{"compound": "amorphous As71Y29 oxynitride with 32% N", "method": "ML-r2SCAN", "remark": "a learned potential made the glass", "estimated gap with tail states [eV]": 2.74}
{"compound": "amorphous 77.3SiO2·11.7Al2O3·11La2O3", "method": "ML-HSE06", "remark": "a learned potential made the glass", "estimated gap with tail states [eV]": 5.72}
{"compound": "amorphous Ga8Ge11Te17Se64", "method": "ML-HSE06", "remark": "a learned potential made the glass", "estimated gap without tail states [eV]": 1.80}
{"compound": "amorphous Ga7Ge28Si19Te25Se21", "method": "ML-r²SCAN+D3", "remark": "a learned potential made the glass", "estimated gap without tail states [eV]": 1.30}
{"compound": "amorphous Si9Sb5Se45S41", "method": "ML-HSE06", "remark": "a learned potential made the glass", "estimated gap without tail states [eV]": 2.44}
{"compound": "amorphous As43Sc27Y23Sr7 oxide", "method": "ML-r2SCAN", "remark": "a learned potential made the glass", "estimated gap with tail states [eV]": 3.85}
{"compound": "amorphous As4Sb12Te37Se47", "method": "ML-HSE06", "remark": "a learned potential made the glass", "estimated gap without tail states [eV]": 1.36}
{"compound": "amorphous As46Ge12Ga11Te31", "method": "ML-HSE06", "remark": "a learned potential made the glass", "estimated gap without tail states [eV]": 1.50}
{"compound": "amorphous Sb16Ge5S56Se23", "method": "ML-r²SCAN+D3", "remark": "a learned potential made the glass", "estimated gap without tail states [eV]": 1.51}
{"compound": "amorphous 75.8SiO2·24.2Sc2O3", "method": "ML-r2SCAN", "remark": "a learned potential made the glass", "estimated gap with tail states [eV]": 4.31}
{"compound": "amorphous Si0.62Al0.36Ti0.02O1.007N0.542", "method": "ML-HSE06", "remark": "a learned potential made the glass", "estimated gap with tail states [eV]": 3.82}
{"compound": "amorphous Si54Mg34Y12 oxynitride with 21% N", "method": "ML-r2SCAN", "remark": "a learned potential made the glass", "estimated gap with tail states [eV]": 3.59}